Estimated by a model fitted to DFT

When the aluminum–arsenic complex (AlGa–AsGa) in GaSb-I is calculated with estimated HSE, the E_bind (positive = bound) for n-type limit, EF = Ec is 0.1 eV. We ran ML-HSE on the carbon–hafnium complex (CO–HfLa) in hexagonal La2O3 (remark: shallow levels aren't counted) and found that its (+1/+3) thermodynamic transition level above the valence band edge is 2.98 eV. When Mo on Ga's site next to a vacancy of Ga in zinc-blende GaAs (F-43m) is calculated with ML-HSE, the E_bind (positive = bound) for p-type limit, EF = Ev is 0.51 eV. We ran surrogate HSE on the iodine–tellurium complex (IO–TeO) in monoclinic HfO2 (P2_1/c, monoclinic) (remark: shallow levels aren't counted) and found that its (-1/+1) thermodynamic transition level above the valence band edge is 4.94 eV. We ran estimated HSE on the manganese–strontium complex (MnTi–SrO) in tetragonal SrTiO3 (I4/mcm, tetragonal) and found that its E_bind (positive = bound) for Mn_Ti^{0} + Sr_O^{+4} → (Mn_Ti-Sr_O)^{+4} is 0.62 eV. We ran surrogate HSE on Ag on Ga's site next to Al on Ga's site in zinc-blende GaP (F-43m) (remark: shallow levels aren't counted) and found that its acceptor ionization energy (-1/0) is 0.29 eV. We ran ML-predicted HSE on the cadmium–magnesium complex (CdSi–MgSi) in alpha-quartz SiO2 (remark: shallow levels aren't counted) and found that its (-4/-2) thermodynamic transition level above the valence band edge is 4.79 eV. When Hf migration by the interstitial mechanism in CdTe (F-43m) (zinc-blende, charge +2) is calculated with ML-predicted r²SCAN, the migration barrier is 1.21 eV. We ran ML-estimated HSE on As on Ge's site next to Zn on Ge's site in diamond-cubic Ge (Fd-3m) and found that its E_bind (positive = bound) for EF = Ev + Eg/2 is 0.87 eV. We ran ML-HSE on the silver–vacancy complex (AgZn–VZn) in wurtzite ZnO (remark: shallow levels aren't counted) and found that its acceptor ionization energy (-1/0) is 0.87 eV. When the manganese–lithium complex (Mn_Si–Li_i) in beta-Si3N4 (P6_3/m, hexagonal) is calculated with surrogate HSE, the E_bind (positive = bound) for Mn_Si^{-2} + Li_i^{0} → (Mn_Si-Li_i)^{-2} is 1.34 eV. We ran ML-HSE on La on In's site next to Zn on In's site in bixbyite In2O3 (Ia-3) and found that its E_bind (positive = bound) for neutral pair from neutral constituents is 0.43 eV. We ran ML-predicted HSE on the fluorine–zirconium complex (FN–ZrGa) in hexagonal GaN (remark: shallow levels aren't counted) and found that its (+1/+3) thermodynamic transition level above the valence band edge is 1.89 eV. We ran ML-HSE on the lithium–nitrogen complex (LiAl–NAl) in wurtzite AlN (P6_3mc, hexagonal) and found that its E_bind (positive = bound) for neutral pair from neutral constituents is 3.44 eV. We ran ML-estimated HSE on the nitrogen–silicon complex (NC–SiC) in C (Fd-3m, cubic) (remark: shallow levels aren't counted) and found that its acceptor ionization energy (-1/0) is 4.3 eV. We ran ML-HSE on substitutional gallium on the carbon site next to substitutional vanadium on the silicon site in 4H-SiC (P6_3mc, hexagonal) (remark: shallow levels aren't counted) and found that its acceptor ionization energy (-1/0) is 2 eV. We ran estimated r²SCAN on interstitial gallium diffusion in orthorhombic Si2N2O (q = -1) and found that its migration barrier is 0.71 eV. When interstitial titanium diffusion in bulk 2H-WSe2 (q = +1) is calculated with estimated r²SCAN, the migration barrier is 1.6 eV. When the arsenic–lithium complex (AsGa–LiGa) in beta-Ga2O3 (C2/m, monoclinic) is calculated with ML-predicted HSE, the E_bind (positive = bound) for As_Ga^{+2} + Li_Ga^{-2} → (As_Ga-Li_Ga)^{0} is 1.97 eV. We ran estimated r²SCAN on Ru migration by the interstitial mechanism in Y3Al5O12 (Ia-3d) (garnet, charge 0) and found that its migration barrier is 0.94 eV. When the beryllium–carbon complex (BeAl–CO) in corundum (Al2O3) is calculated with ML-predicted HSE, the E_bind (positive = bound) for Be_Al^{-1} + C_O^{0} → (Be_Al-C_O)^{-1} is 0.27 eV. We ran ML-predicted HSE on the cadmium–hydrogen complex (Cd_Mg–H_i) in MgO (Fm-3m, cubic) and found that its E_bind (positive = bound) for EF = Ev + Eg/2 is 0.23 eV. When the lanthanum–oxygen complex (LaIn–OP) in zinc-blende InP is calculated with ML-estimated HSE, the E_bind (positive = bound) for La_In^{0} + O_P^{0} → (La_In-O_P)^{0} is 0.73 eV. We ran estimated HSE on the niobium–antimony complex (NbGe–SbGe) in rutile GeO2 (remark: shallow levels aren't counted) and found that its (+1/+2) thermodynamic transition level above the valence band edge is 3.66 eV. We ran ML-predicted r²SCAN on interstitial lanthanum diffusion in rhombohedral LiTaO3 (q = +3) and found that its migration barrier is 2.97 eV. When Pd migration by the interstitial mechanism in TiO2 (I41/amd) (anatase, charge +4) is calculated with ML-r²SCAN, the migration barrier is 1.47 eV. We ran surrogate HSE on the fluorine–sulfur complex (FSi–SGe) in zinc-blende Si0.5Ge0.5 (an ordered alloy) and found that its E_bind (positive = bound) for F_Si^{-1} + S_Ge^{0} → (F_Si-S_Ge)^{-1} is 2.34 eV. We ran ML-predicted HSE on interstitial arsenic diffusion in bulk 2H-WS2 (q = +1) and found that its migration barrier is 0.78 eV. We ran estimated r²SCAN on diffusion of the Ag_Si-V_Si complex in diamond-cubic Si (q = -1) and found that its migration barrier is 1.93 eV. When interstitial Ce next to interstitial Fe in ceria (CeO2) (Fm-3m) is calculated with ML-predicted HSE (remark: shallow levels aren't counted), the (+2/+3) thermodynamic transition level above the valence band edge is 3.03 eV. When the lanthanum–tungsten complex (LaZr–WZr) in monoclinic ZrO2 (P2_1/c, monoclinic) is calculated with ML-HSE (remark: shallow levels aren't counted), the acceptor ionization energy (-1/0) is 3.74 eV. When the vacancy–fluorine complex (V_Hf–F_i) in ordered Hf0.5Zr0.5O2 (Pc, monoclinic) (an ordered alloy) is calculated with surrogate HSE (remark: shallow levels aren't counted), the acceptor ionization energy (-1/0) is 1.07 eV.